ML-r2SCAN + SOC predicts that O4 Te1 Tl1 (P-6) has a conduction band spin-splitting energy of 0.0 meV.

ML-r2SCAN+U and HSE06 predicts that Co1 Eu1 Mg1 O8 P2 (P-1) has a wavenumber ν̃ of the most intense IR line of 1031 1/cm.

ML-r2SCAN+rVV10 gives N1 Te4 Y5 (I4) an estimated fundamental gap including spin–orbit effects of 0.00 eV.

ML-r2SCAN+rVV10 predicts that MgAs (Pbcn) has a c-axis hole mass mh,c of 0.40 m0.

ML-r2SCAN+U and HSE06 gives Ni1 O6 Sc1 Ta1 (P4_2nm) a double refraction of 0.164.

ML-r²SCAN gives B11 Ba6 Ho3 W1 (P3m1) an ε″ (interband, 3 eV) of 8.9.

ML-r²SCAN gives Ge4 Pd3 Sr2 Zr1 (P-4m2) (remark: probably metallic, and in good metals electrons carry most of the heat) an amorphous limit of the lattice thermal conductivity of 0.630 W/(m K).

ML-r²SCAN predicts that Cr1 Ni2 Pd1 (P4/mmm) has a minimum Drude plasma frequency over polarization directions of 4.72 eV.

ML-r²SCAN gives Cd16 O8 S7 Te1 (C2/m) a Debye temperature from the first moment of the phonon density of states of 369 K.

ML-r²SCAN gives Ir3 Mg3 Rh5 Sr2 V3 (P4mm) an ε″ (interband, 3 eV) of 18.0.

ML-r²SCAN gives La4CuNb3Pd12 (P21/c) a mass density of 9.4 g/cm³.

ML-r²SCAN predicts that Ca10 Cu6 O24 Sr5 (Cmcm) has a ΣI_IR of 21260 km/mol.